Machine-learning estimates, not calculations

- interface between Pb(111) and MoN(10−10): ML-r2SCAN+rVV10 (remark: this method has passed no lab check, and failed one on pairs that react) work of separation 1 J/m^2
- cubic SrF2(111)/tetragonal ZrO2(101) interface: ML-r2SCAN+rVV10 work of separation 1 J/m^2
- Pnnm CuSe2(001) on P6/mmm TaB2(10-12): ML-r2SCAN+rVV10 work of separation 3.2 J/m^2
- hexagonal TiSe(10-10)/β′-NbRu(110) interface: ML-r2SCAN+rVV10 work of separation 2.7 J/m^2
- tetragonal NbP(101)/orthorhombic VB(111) interface: ML-r2SCAN+rVV10 work of separation 4 J/m^2
- Pnnm PtO2(010) on F-43m GaAs(110): ML-r2SCAN+rVV10 work of separation 2.1 J/m^2
- L10 NbIr(101)/SiO2(101) (P41212) interface: ML-r2SCAN+rVV10 (remark: this method failed a lab check: work of separation) work of separation 2.9 J/m^2
- cubic BaNbO3(110)/FeB-type ZrGe(001) interface: ML-r2SCAN+rVV10 work of separation 1.2 J/m^2
- cubic Cu3NbSe4(100)/orthorhombic CaTiO3(010) interface: ML-r2SCAN+rVV10 work of separation 1 J/m^2
- Chevrel-phase Mo3Te4(01-12)/trigonal Ni2In3(01-11) interface: ML-r2SCAN+rVV10 work of separation 0.8 J/m^2
- bcc Li(100)/fcc Ac(100) interface: ML-r2SCAN+rVV10 work of separation 1 J/m^2
- Ni(001) on KBr(110) (rock salt structure): ML-r2SCAN+rVV10 (remark: this method failed a lab check: a work of adhesion's change between two substrates) work of separation 0.6 J/m^2
- Pnma Ni2Si(001) on I4/mmm TiAl3(101): ML-r2SCAN+rVV10 work of separation 4.6 J/m^2
- Fm-3m LaSb(100) on I4/mmm TaNi2(112): ML-r2SCAN+rVV10 work of separation 2.4 J/m^2
- bcc W(100)/triclinic Ca2V2O7(101) interface: ML-r2SCAN+rVV10 (remark: this method failed a lab check: work of separation) work of separation 2.1 J/m^2
- rhombohedral RbLaO2(10-14)/orthorhombic antiperovskite Ba3GeO(010) interface: ML-r2SCAN+rVV10 work of separation 0.7 J/m^2
- Heusler Co2MnSn(100)/tetragonal MnIr(110) interface: ML-r2SCAN+rVV10 work of separation 4.3 J/m^2
- cubic Na2S(110)/rhombohedral BiAlO3(11-20) interface: ML-r2SCAN+rVV10 work of separation 1.1 J/m^2
- B2 HoMg(100)/TaN(10-11) (P-6m2) interface: ML-r2SCAN+rVV10 work of separation 3.4 J/m^2
- cubic RuAl(100)/orthorhombic SrHfO3(010) interface: ML-r2SCAN+rVV10 (remark: this method failed a lab check: work of separation) work of separation 3.1 J/m^2